Estimates for ideal, clean interfaces

surrogate r2SCAN+rVV10 gives P42/mnm TaO2(101) on Fddd TiSi2(001) an ideal work of separation (W_sep) of 2.67 J/m2.
surrogate r2SCAN+rVV10 predicts that antiperovskite Ti3AlC(110)/cubic Mg2Sn(110) (remark: this method failed a lab check: work of separation) has an ideal work of separation (W_sep) of 2.34 J/m2.
surrogate r2SCAN+rVV10 gives Pnma TiSi(210) on P42/n Nb3Si(100) an ideal work of separation (W_sep) of 3.58 J/m2.
surrogate r2SCAN+rVV10 gives the V-terminated V2AlC(0001) (211 MAX structure)/Pd(001) interface (remark: this method has passed no lab check, and failed one on pairs that react) a separation work of 5.22 J/m2.
surrogate r2SCAN+rVV10 gives tetragonal Ba2ZrO4(001)/cubic CdS(100) an ideal work of separation (W_sep) of 0.93 J/m2.
surrogate r2SCAN+rVV10 predicts that L12 TmIn3(100)/β-Ta2N(10-10) has an ideal work of separation (W_sep) of 2.79 J/m2.
surrogate r2SCAN+rVV10 gives orthorhombic In4Te3(010)/monoclinic BaBiO3(10-1) an ideal work of separation (W_sep) of 0.62 J/m2.
surrogate r2SCAN+rVV10 predicts that tetragonal BaAu2O4(112)/cubic InSb(110) has an ideal work of separation (W_sep) of 2.16 J/m2.
surrogate r2SCAN+rVV10 gives cubic Mo3Si(111)/hexagonal Ru(0001) an ideal work of separation (W_sep) of 5.01 J/m2.
surrogate r2SCAN+rVV10 predicts that hexagonal Ta4AlC3(0001)/cubic BaSe(100) (remark: this method failed a lab check: work of separation) has an ideal work of separation (W_sep) of 1.22 J/m2.
surrogate r2SCAN+rVV10 gives orthorhombic YGe3(010)/tetragonal TiAl(101) an ideal work of separation (W_sep) of 3.44 J/m2.
surrogate r2SCAN+rVV10 gives the Al-terminated Ti2AlC(0001) (211 MAX structure)/Ca(001) interface (remark: this method has passed no lab check, and failed one on pairs that react) a separation work of 1.51 J/m2.
surrogate r2SCAN+rVV10 predicts that α-Co2Si(001)/rhombohedral Bi4Se3(0001) has an ideal work of separation (W_sep) of 1.81 J/m2.
surrogate r2SCAN+rVV10 predicts that orthorhombic Ag2O3(010)/orthorhombic Bi2GeO5(100) has an ideal work of separation (W_sep) of 1.5 J/m2.
surrogate r2SCAN+rVV10 gives P-62m Pd2Si(10-10) on P63mc CdS(10-10) (remark: this method failed a lab check: work of separation) an ideal work of separation (W_sep) of 1.11 J/m2.
surrogate r2SCAN+rVV10 predicts that P-6m2 MoP(10-10) on P6/mmm HfB2(11-20) has an ideal work of separation (W_sep) of 2.99 J/m2.
surrogate r2SCAN+rVV10 gives P63/mmc Hf(0001) on P63/mmc Co(10-10) an ideal work of separation (W_sep) of 4.71 J/m2.
surrogate r2SCAN+rVV10 predicts that cubic TiN(100)/tetragonal Ni2B(110) has an ideal work of separation (W_sep) of 2.65 J/m2.
surrogate r2SCAN+rVV10 predicts that orthorhombic Sb2Se3(100)/hexagonal CuScO2(11-20) has an ideal work of separation (W_sep) of 0.39 J/m2.
surrogate r2SCAN+rVV10 predicts that cubic GaAs(110)/tetragonal BaCu2O2(100) has an ideal work of separation (W_sep) of 0.65 J/m2.
surrogate r2SCAN+rVV10 gives hexagonal LaZn5(10-10)/rhombohedral As(0001) an ideal work of separation (W_sep) of 1.4 J/m2.
surrogate r2SCAN+rVV10 predicts that the Li2CO3(001) (zabuyelite structure)/Be(0001) interface (remark: this method failed a lab check: a work of adhesion's change between two substrates) has a separation work of 0.29 J/m2.
surrogate r2SCAN+rVV10 predicts that cubic ScPt3(100)/cubic FeS2(100) (remark: this method failed a lab check: work of separation) has an ideal work of separation (W_sep) of 2.37 J/m2.
surrogate r2SCAN+rVV10 predicts that cubic ScAs(100)/cubic CoAl(110) has an ideal work of separation (W_sep) of 2.15 J/m2.